Within ML-r²SCAN+rVV10, cubic calcium oxide (100) covered by titanium disilicide (111) (Fddd) (remark: this method failed a lab check) is found to have an ideal work of separation of 0.82 J/m2. Within ML-r²SCAN+rVV10, trigonal barium antimonate (10-12) covered by body-centered cubic niobium (100) (remark: this method failed a lab check) is found to have an ideal work of separation of 3.91 J/m2. α-B6O (0001) covered by α-CaF2 (110) was studied in ML-r²SCAN+rVV10 (remark: this method failed a lab check), where its ideal work of separation equals 0.91 J/m2. Within ML-r²SCAN+rVV10, orthorhombic zinc monoarsenide (001) covered by cubic holmium monotelluride (100) (remark: this method failed a lab check) is found to have an ideal work of separation of 0.90 J/m2. cubic copper tantalum sulfide (110) covered by body-centered cubic tantalum (111) was studied in ML-r²SCAN+rVV10 (remark: this method failed a lab check), where its ideal work of separation equals 2.70 J/m2. Within ML-r²SCAN+rVV10, Pm-3m YAg(110) on Pm-3m BaSnO3(110) (remark: this method failed a lab check) is found to have an ideal work of separation of 3.30 J/m2. Within ML-r²SCAN+rVV10, hexagonal tungsten diselenide (0001) covered by cubic indium antimonide (110) (remark: this method failed a lab check) is found to have an ideal work of separation of 0.22 J/m2. 6H silicon carbide (0001)B covered by chalcopyrite silver gallium telluride (101) was studied in ML-r²SCAN+rVV10 (remark: this method failed a lab check), where its ideal work of separation equals 1.75 J/m2. R-3m RbLuSe2(0001) on Fddd Ag2SO4(001) was studied in ML-r²SCAN+rVV10 (remark: this method failed a lab check), where its ideal work of separation equals 0.49 J/m2. Within ML-r²SCAN+rVV10, cubic boron phosphide (111)A covered by orthorhombic potassium triselenide (100), lattice match 3 (remark: this method failed a lab check) is found to have an ideal work of separation of 1.32 J/m2. Within ML-r²SCAN+rVV10, cubic antiperovskite Ca3PN (100) covered by cubic K2Pt (110), lattice match 3 (remark: this method failed a lab check) is found to have an ideal work of separation of 0.84 J/m2. Within ML-r²SCAN+rVV10, body-centered cubic tungsten (110) covered by cubic zinc telluride (110) (remark: this method failed a lab check) is found to have an ideal work of separation of 2.11 J/m2. hexagonal molybdenum mononitride (10-10) covered by tetragonal AlInAs2 (100) [zincblende (110)] was studied in ML-r²SCAN+rVV10 (remark: this method failed a lab check), where its ideal work of separation equals 1.83 J/m2. monoclinic zinc metasilicate (100) covered by tantalum nitride (10-10) (P-62m) was studied in ML-r²SCAN+rVV10 (remark: this method failed a lab check), where its ideal work of separation equals 2.89 J/m2. Within ML-r²SCAN+rVV10, tin selenide (100) (Pnma) covered by face-centered cubic aluminum (100) (remark: this method failed a lab check) is found to have an ideal work of separation of 0.58 J/m2. hexagonal manganese arsenide (10-10) covered by α-CaF2 (110) was studied in ML-r²SCAN+rVV10 (remark: this method failed a lab check), where its ideal work of separation equals 0.37 J/m2. R-3m Ba3V2O8(01-12) on Fd-3m Si(100) was studied in ML-r²SCAN+rVV10 (remark: this method failed a lab check), where its ideal work of separation equals 1.10 J/m2. Within ML-r²SCAN+rVV10, hexagonal lanthanum (0001) covered by tetragonal AlInAs2 (100) [zincblende (110)] (remark: this method failed a lab check) is found to have an ideal work of separation of 2.14 J/m2. P21/c MoO2(10-1) on Fm-3m CaS(100) was studied in ML-r²SCAN+rVV10 (remark: this method failed a lab check), where its ideal work of separation equals 0.54 J/m2. Within ML-r²SCAN+rVV10, rhombohedral copper indium oxide (01-12) covered by trigonal Sm2O2Se (01-11) (remark: this method failed a lab check) is found to have an ideal work of separation of 1.08 J/m2. Within ML-r²SCAN+rVV10, half-Heusler yttrium platinum antimonide (110) covered by D019 trititanium aluminide (0001), lattice match 3 (remark: this method failed a lab check) is found to have an ideal work of separation of 2.81 J/m2. Within ML-r²SCAN+rVV10, orthorhombic germanium monosulfide (100) covered by monoclinic aluminum niobate (20-1) (remark: this method failed a lab check) is found to have an ideal work of separation of 0.42 J/m2. I-42m V3S(110) on P21/m Bi2In4S9(101) was studied in ML-r²SCAN+rVV10 (remark: this method failed a lab check), where its ideal work of separation equals 1.73 J/m2. Fm-3m BaF2(110) on Pmmn Cu3Ge(001) was studied in ML-r²SCAN+rVV10 (remark: this method failed a lab check), where its ideal work of separation equals 0.56 J/m2.